# Approximate values from a learned model for possibly hypothetical materials (not simulated directly)

monolayer SnO on Ir(110) by ML-r2SCAN+rVV10 with HSE06 band edges (remark: this method failed a lab check) => electron barrier 2.1 eV